Compound & Space group & Method & ε(0) \\
\hline
monoclinic Ca2SiO4 & Pc & ML-DFT-HSE06 & 9.4 \\